Surrogate-model predictions

| Crystal | Theory | Remark | Separation work [J/m²] |
|---|---|---|---|
| tetragonal iron palladium (001)/B2 NdZn (100) interface | ML-predicted r2SCAN+rVV10 | - | 3.51 |
| titanium disilicide (010) [Cmcm]/cubic ZrIr₃ (100) interface | ML-predicted r2SCAN+rVV10 | - | 5.47 |
| L12-ordered CuAu₃ (110)/hexagonal PtSb (101̄0) interface | ML-predicted r2SCAN+rVV10 | - | 2.12 |
| Pm-3m TmIn3(110) on R-3c GaBO3(10-11) | ML-predicted r2SCAN+rVV10 | this method failed a lab check: work of separation | 1.83 |
| I-42m Cu2HgSiTe4(001) on Fd-3m ZnGa2O4(100) | ML-predicted r2SCAN+rVV10 | - | 0.96 |
| Fm-3m MgS(100) on C2221 Y3TaO7(010) | ML-predicted r2SCAN+rVV10 | - | 0.84 |
| face-centered cubic rhodium (100)/tetragonal barium molybdate (001) interface | ML-predicted r2SCAN+rVV10 | this method failed a lab check: work of separation | 1.03 |
| L12 ScRh₃ (100)/antifluorite potassium telluride (110) interface | ML-predicted r2SCAN+rVV10 | this method failed a lab check: work of separation | 1.3 |